Estimates, from a fitted model

# ML-estimated melting point [K]; ML-estimated highest phonon frequency [cm-1]
MnOSb | 1215 420
HgN3O4Br3 | 385 1526
Pm-3m Y0.98Ho0.02B5.7 | 2601 1296
Br3CsIn2 (Cmcm, no. 63) | 589 139
Cl3Cs | 448 378
BePt | 2059 492
Au3Er | 1628 154
AgCo | 1285 231
AlF6KLi2 | 1079 693
Al3Br11Fe | 521 400
NaSe2Y | 1698 201
Y2Zn | 1236 148
EuI4Pb | 839 124
Na3Ni60 | 1618 312
Ta26Ru8In9 | 2037 255
Rb3Bi2 | 806 124